Every entry in this file is a machine-learned estimate of what the listed functional would return, not a calculated or measured result. Some random noise has been added.

Result for Au on Ge's site next to interstitial Nb in diamond-cubic Ge (Fd-3m), estimated HSE06 level, binding energy (positive if they attract) (between neutral defects): about 1.77 eV.
Result for a vacancy whose nearest neighbours include three Si and one Bi in Ge, estimated HSE06 level, total neutral-cluster binding energy: about 2.0 eV.
Within estimated HSE06, the pair binding energy (neutral pair from neutral constituents, energy released on pairing) for a Ca–Ru defect pair (Ca_Ge–Ru_Ge) in diamond-cubic germanium (Fd-3m, no. 227) comes to 1.4 eV.
In the case of a single GaV defect in diamond-cubic Ge with interstitial Hf attached, the interstitial detachment energy (cost of moving the added interstitial far from the cluster, all species neutral) from estimated HSE06 is 2.9 eV.
In the estimated HSE06 description of a single Si2AsV defect in Ge, the full dissociation energy (cost of separating the cluster into a vacancy and individual dopants, all neutral) is about 1.6 eV.
Based on estimated HSE06, the E_bind (neutral defects, positive means attraction) for a lithium–iron defect pair (Li_Si–Fe_i) in diamond cubic silicon (Fd-3m) is estimated at about 2.6 eV.
For an extra Cr atom between lattice sites added to a vacancy decorated with two Be on adjacent substitutional sites in α-Ge (remark: all defects neutral), we find the estimated HSE06 binding energy of the added interstitial to be 2.28 eV.
Here the total binding energy (neutral cluster relative to all its separate neutral parts, positive if bound) for a monovacancy with one N and two S substituted in its first shell in α-Ge is given by estimated HSE06 as 6.6 eV.
Note on one Nb atom in an interstitial position trapped by a complex of one vacancy and two Te on adjoining lattice sites in Ge: capture energy (drop in energy on adding one neutral interstitial to the neutral cluster) with estimated HSE06 is 2.2 eV.
The binding energy (positive if they attract) (between neutral defects) that estimated HSE06 assigns to a pair made of a cadmium substitutional and a palladium interstitial defect (Cd_Ge–Pd_i) in diamond-cubic germanium is 1.19 eV.
As for Mo at an interstitial site neighboring Be at a substitutional site in diamond cubic silicon (Fd-3m, #227), the E$_b$ (energy cost of separating the pair) for neutral defects with estimated HSE06 comes out at 2.3 eV.
When a vacant site bordered by three As and one P in substitutional positions in diamond-cubic Ge (Fd-3m) (remark: all defects neutral) is treated with estimated HSE06, the cumulative binding energy is 5.93 eV.
With the estimated HSE06 functional, the stepwise interstitial binding energy for the defect in Si (silicon) made by adding one Fe atom in an interstitial position to a dopant-vacancy complex of composition Te3V (remark: all defects neutral) works out to 1.6 eV.
When the As4V complex in diamond-cubic germanium after capturing one Pt atom in an interstitial position is treated with estimated HSE06, the capture energy (drop in energy on adding one neutral interstitial to the neutral cluster) is 2.5 eV.
For indium at the germanium position adjacent to chromium at the silicon position in zinc-blende SiGe (ordered arrangement of the alloy atoms), the binding energy of the complex (neutral pair from neutral constituents, positive if bound) expected from estimated HSE06 is 0.13 eV.
In this work, the interstitial-to-cluster binding energy for the vacancy-dopant cluster In4V in silicon (Si) after capturing the Na interstitial (remark: all defects neutral) at the estimated HSE06 level is 1.4 eV.
Estimated pairing energy for neutral defects (energy released on pairing) for the fluorine-scandium pair (F_Ge–Sc_Si) in zinc-blende Si₀.₅Ge₀.₅ (ordered alloy phase) (estimated HSE06): 3.5 eV.
Within the estimated HSE06 approximation, the binding energy of the added interstitial for Zr at an interstitial site held at the dopant-decorated vacancy TeV in diamond-cubic Ge (Fd-3m, No. 227) (remark: all defects neutral) takes the value 2.7 eV.
